Surrogate-model predictions

According to ML-DFT-HSE06, a complex of hafnium-site phosphorus and hafnium-site tantalum in monoclinic HfO2 in P21/c (remark: shallow levels aren't counted) has a transition level above valence band (-1/-2) of 4.85 eV.